Neural-network predictions for materials that may not exist (not calculations)

When the La2ScAuO5(10-10) surface (P6_3/mmc) is calculated with ML-r2SCAN, the E_vac − E_VBM is 5.03 eV. We ran ML-r2SCAN on Y2ZrIr2 (Immm) and found that its plasma frequency ωp is 3.56 eV.